Machine-learning estimates, not calculations

[estimated r2SCAN+rVV10] orthorhombic ZrSi(001)/orthorhombic TiB(101) junction: separation work = 3.22 J/m2
[estimated r2SCAN+rVV10] Pm-3m TiRu(100) on Fm-3m LaN(100) (remark: this method failed a lab check: work of separation): separation work = 2.31 J/m2
[estimated r2SCAN+rVV10] cubic CoSi(111)/monoclinic Pt6Si5(001) junction: separation work = 3.97 J/m2
[estimated r2SCAN+rVV10] I4/mmm TiH2(101) on P6/mmm TiB2(10-12): separation work = 3.36 J/m2
[estimated r2SCAN+rVV10] film of Ag(001) on MoN(0001) (remark: this method has passed no lab check, and failed one on pairs that react): ideal work of separation (W_sep) = 1.87 J/m2
[estimated r2SCAN+rVV10] cubic RuAl(111)/cubic K2SiF6(111) junction (remark: this method failed a lab check: work of separation): separation work = 0.29 J/m2
[estimated r2SCAN+rVV10] cubic Ag(110)/cubic PrB6(111) junction: separation work = 1.37 J/m2
[estimated r2SCAN+rVV10] orthorhombic PtGe2(110)/tetragonal SnO(001) junction (remark: this method failed a lab check: work of separation): separation work = 0.44 J/m2